Estimates for ideal, clean interfaces

R-3m LiPb(01-12)/P63/mmc Os(10-11) interface
functional: estimated r2SCAN+rVV10
separation work: 2.82 J/m^2

P63/mcm Ti5Si3(10-11)/Cmcm YGe(010) interface
functional: estimated r2SCAN+rVV10
separation work: 2.52 J/m^2

I41/amd Sn(110)/Im-3m Nb(110) interface
functional: estimated r2SCAN+rVV10
separation work: 2.8 J/m^2

Fd-3m ZnFe2O4(110)/P4/nmm LaOF(100) interface
functional: estimated r2SCAN+rVV10
separation work: 1.37 J/m^2

P4/nmm LiOH(001)/P3121 GeO2(10-11) interface
functional: estimated r2SCAN+rVV10
separation work: 1.05 J/m^2

R-3c Ni3C(01-12) on Pnma GeS(100)
functional: estimated r2SCAN+rVV10
remark: this method failed a lab check: work of separation
separation work: 2.57 J/m^2

R-3c AlF3(10-11)/R-3c TeO3(0001) interface
functional: estimated r2SCAN+rVV10
separation work: 1.44 J/m^2

Fmmm Cs2P3(001)/R-3m KHoS2(0001) interface
functional: estimated r2SCAN+rVV10
separation work: 0.58 J/m^2

R-3m MgCN2(01-12)/I-42d MgGeAs2(100) interface
functional: estimated r2SCAN+rVV10
separation work: 0.5 J/m^2

P4/mmm MnIr(112)/Im-3m Mo(100) interface
functional: estimated r2SCAN+rVV10
separation work: 4.65 J/m^2

B-type pentoxide-structured Nb2O5(110) covered by Ni(111)
functional: estimated r2SCAN+rVV10
remark: this method failed a lab check: a work of adhesion's change between two substrates
ideal work of separation (W_sep): 1.3 J/m^2

I4mm BaSrTi2O6(110) [perovskite (100)]/F-43m ZnS(110) interface
functional: estimated r2SCAN+rVV10
separation work: 0.59 J/m^2

R3m NiS(11-20)/Cmmm Ta5B6(010) interface
functional: estimated r2SCAN+rVV10
separation work: 3.17 J/m^2

Pnma Cr3C(001) on Pnma NiSi(001)
functional: estimated r2SCAN+rVV10
separation work: 5.25 J/m^2

P4/nmm ZrSiS(001)/Fd-3m ZnAl2O4(100) interface
functional: estimated r2SCAN+rVV10
remark: this method failed a lab check: work of separation
separation work: 1.36 J/m^2

Fm-3m Rh(100) on P63/mmc ZrNi3(10-10)
functional: estimated r2SCAN+rVV10
separation work: 5.26 J/m^2

rutile-structured IrO2(101) covered by CuZn(110)
functional: estimated r2SCAN+rVV10
remark: this method has passed no lab check, and failed one on pairs that react
ideal work of separation (W_sep): 2.54 J/m^2

R-3m SrSn2As2(0001)/F-43m InAs(111)A interface
functional: estimated r2SCAN+rVV10
remark: this method failed a lab check: work of separation
separation work: 0.74 J/m^2

Cmcm TaB(001)/R-3c GaF3(0001) interface
functional: estimated r2SCAN+rVV10
remark: this method failed a lab check: work of separation
separation work: 2.94 J/m^2

P4/nmm ZrSiS(001)/P63/mcm Ti5Si3(10-10) interface
functional: estimated r2SCAN+rVV10
separation work: 2.67 J/m^2

Fd-3m HfMo2(100)/Pm-3m TbHg(100) interface
functional: estimated r2SCAN+rVV10
separation work: 4.05 J/m^2

P63/mmc Nb2AlC(0001)/P-31c Ti3O(10-10) interface
functional: estimated r2SCAN+rVV10
separation work: 4.09 J/m^2

R-3 Pd20Te7(11-20)/P63/mmc Zr(10-10) interface
functional: estimated r2SCAN+rVV10
separation work: 3.86 J/m^2

Fm-3m PtSn2(111)/P4/mmm CuAu(110) interface
functional: estimated r2SCAN+rVV10
separation work: 1.83 J/m^2